Estimates, from a fitted model

Columns: ML-estimated average atomic volume [Å³]; ML-estimated thermal conductivity [W/(m K)]; ML-estimated fusion temperature [kelvin]; ML-estimated Debye temperature [kelvin]
thallium gold fluoride TlAuF$_4$ is 16.55, 0.99, 651, 152
Al2Pt5 is 14.58, 21.3, 1755, 300
Nb$_2$Cd$_2$SiPb$_2$O$_{11}$ is 13.73, 1.02, 1373, 325
NaLaNi2O6 is 10.84, 3.62, 1466, 465
AgSe is 22.7, 2.35, 867, 152
Ca$_2$H$_{14}$Cl$_4$O$_{15}$ is 10.95, 1.28, 493, 321
LiGeSbO5 is 11.69, 4.99, 1555, 481
TePtPb$_4$F$_{16}$ is 15.59, 0.55, 742, 190